{"compound": "Cs8ZnIn10Te6Mo3", "space_group": "P4/nnc", "method": "ML-DFT-HSE06", "predicted VBM–CBM gap [eV]": 0.16}
{"compound": "CsBe2Br5", "space_group": "C2", "method": "ML-DFT-HSE06", "predicted VBM–CBM gap [eV]": 6.14}
{"compound": "Ca4Ti2Cd6SnTe3O24", "space_group": "P21/c", "method": "ML-DFT-HSE06", "predicted VBM–CBM gap [eV]": 2.73}
{"compound": "Cs3RbH8Pt4", "space_group": "Cmcm", "method": "ML-DFT-HSE06", "predicted VBM–CBM gap [eV]": 1.50}
{"compound": "TlZrF5", "space_group": "P21/c", "method": "ML-PBE0", "predicted VBM–CBM gap [eV]": 6.67}
{"compound": "Sr2NiTe2P2Ru", "space_group": "P-4m2", "method": "an ML model of an optimally tuned hybrid with spin-orbit coupling", "predicted VBM–CBM gap [eV]": 0.36}
{"compound": "lithium sodium tetraborate", "space_group": "Fmm2", "method": "ML-DFT-HSE06", "predicted VBM–CBM gap [eV]": 7.69}
{"compound": "BiTb3S6", "space_group": "P-31m", "method": "ML-DFT-HSE06", "remark": "4f levels left out", "predicted VBM–CBM gap [eV]": 2.61}